Estimates for ideal, clean interfaces

{"compound": "Pm-3m LaAlO3(110) on Pnma NdGaO3(100)", "method": "surrogate r2SCAN+rVV10", "W_sep [J/m²]": 3.37}
{"compound": "Ag(001) on PbF2(111) (fluorite structure)", "method": "surrogate r2SCAN+rVV10", "remark": "this method failed a lab check: a work of adhesion's change between two substrates", "W_sep [J/m²]": 0.58}
{"compound": "P21/m Ta2Se3(10-1) on F-43m BP(100)", "method": "surrogate r2SCAN+rVV10", "remark": "this method failed a lab check: work of separation", "W_sep [J/m²]": 0.85}
{"compound": "K3Bi(10-10)/SiC(110) (F-43m)", "method": "surrogate r2SCAN+rVV10", "W_sep [J/m²]": 0.69}
{"compound": "LaCu2(10-10)/Si2N2O(110)", "method": "surrogate r2SCAN+rVV10", "remark": "this method failed a lab check: work of separation", "W_sep [J/m²]": 2.36}
{"compound": "Bi2GeTe4(0001)/ThSe2(001)", "method": "surrogate r2SCAN+rVV10", "W_sep [J/m²]": 0.55}
{"compound": "MnIr(110)/BAs(110)", "method": "surrogate r2SCAN+rVV10", "remark": "this method failed a lab check: work of separation", "W_sep [J/m²]": 2.9}
{"compound": "ScAuSn(110)/PrScO3(001)", "method": "surrogate r2SCAN+rVV10", "W_sep [J/m²]": 1.72}
{"compound": "ScGe(010)/TiW(111) [bcc (111)]", "method": "surrogate r2SCAN+rVV10", "W_sep [J/m²]": 3.21}
{"compound": "P42/mnm RuO2(100) on Fm-3m LaH2(111)", "method": "surrogate r2SCAN+rVV10", "W_sep [J/m²]": 4.43}
{"compound": "RbErS2(10-11)/SrMg2As2(0001)", "method": "surrogate r2SCAN+rVV10", "W_sep [J/m²]": 0.5}
{"compound": "tetragonal BaTiO3(210)/SnO2(100)", "method": "surrogate r2SCAN+rVV10", "W_sep [J/m²]": 1.05}